compound, space group, functional, remark, estimated band gap [eV]
Ni(VO)2(PO4)2, P2_1/c, ML-HSE06, -, 3.38
Na2OsO2(OH)4, I4/mmm, ML-HSE06, -, 1.85
YHf2ZrAs4, R3, ML-HSE06, -, 0.00
SrGaAlTe4, P4/nbm, ML-HSE06, -, 1.49
Mn5Ni2Sn5Pd3Pt5, F-43m, ML-HSE06, -, 0.00
rubidium orthovanadate, P2_13, ML-HSE06, -, 5.46
Tl3Y2LuS6, C2/m, ML-HSE06, -, 2.10
K2Ta(O2)ClF4, Cmc2_1, ML-HSE06, -, 5.31
NaBaSnTaO6, F-43m, ML-HSE06, -, 5.45
barium hexatitanate, P-1, ML-HSE06, -, 4.24
V5Ru6Ge, P2/m, ML-HSE06, -, 0.00
ScNHF, P2_12_12_1, ML-HSE06+D3, -, 4.47
H19Os2C17NO12, Pc, ML-HSE06, -, 3.01
CaLiP, P4/nmm, ML-HSE06, -, 1.74
Lu7ScTa8O32, C2, ML-HSE06, -, 5.89
MgBeZn2Se4, I-42m, ML-GW (G0W0 from r²SCAN), -, 3.74
CdTiI4, P2/m, ML-HSE06, -, 2.18
Ca23GeSb8(BO3)8, P3, ML-HSE06, -, 1.43
LiBi3Te2, R32, ML-HSE06, -, 0.22
BeAl2ThN4, Pc, ML-HSE06, -, 3.70
LiNiPdF5, P6/mmm, ML-HSE06, -, 3.34
AlZnGa9Sn3O20, Fmm2, ML-HSE06, -, 3.21
Ba2Sr2TaTl2SbSe10, Pnma, ML-HSE06, -, 1.71
Ba31BeSe32, P-43m, ML-HSEsol, -, 2.76
Pr2Ti2SiO9, P2_1/c, ML-DD-r²SCANH with spin-orbit coupling, 4f levels left out, 5.43
NaSe3, Aea2, ML-HSE06, -, 1.22
Sn2SiF8, C2/m, ML-GW (G0W0 from r²SCAN), -, 7.34
K3CaNbO6, R-3c, ML-HSE06, -, 3.49
K2FeC4O4, Fddd, ML-HSE06, -, 4.68
Ca2CeTe4, Pbam, ML-HSE06, -, 1.09
Hg15SnO16, Cm, ML-HSE06+D3, -, 0.84
Ca2Pd2Si, C2/c, ML-HSE06, -, 0.00